Surrogate-model predictions

Crystal & Space group & Case & Method & Remark & Result \\
\hline
monoclinic HfO2 & P21/c & C on O's site next to interstitial Cr & ML-HSE06 & shallow levels aren't counted & (1−/2−) charge transition level above the VBM 4.51 eV \\
CaF2 & Fm-3m & Ta on Ca's site next to Ta on Ca's site & ML-estimated HSE06 & shallow levels aren't counted & (3+/2+) charge transition level above the VBM 4.62 eV \\
α-Al$_{2}$O$_{3}$ & R-3c, No. 167 & Sn replacing Al paired with C replacing O & estimated HSE06 & shallow levels aren't counted & (3+/1+) charge transition level above the VBM 2.46 eV \\
4H-SiC & P6$_{3}$mc, No. 186 & Pd replacing Si paired with Pd replacing C & ML-predicted HSE06 & shallow levels aren't counted & acceptor ionization energy (0/1−) 1.88 eV \\
2H-WS2 & P63/mmc & Hf on W's site next to La on W's site & ML-HSE06 & shallow levels aren't counted & (2−/3−) charge transition level above the VBM 1.31 eV \\
c-In$_{2}$O$_{3}$ & - & Mg replacing In paired with Li replacing In & ML-HSE06 & shallow levels aren't counted & (1+/0) charge transition level above the VBM 0.61 eV \\
rutile GeO$_{2}$ & P4$_{2}$/mnm, No. 136 & K interstitial paired with P replacing O & ML-predicted HSE06 & shallow levels aren't counted & (6+/4+) charge transition level above the VBM 0.62 eV \\
α-quartz SiO2 & P3221 & P on Si's site next to interstitial vanadium (V, which isn't a vacancy) & surrogate HSE06 & shallow levels aren't counted & (3+/2+) charge transition level above the VBM 2.35 eV \\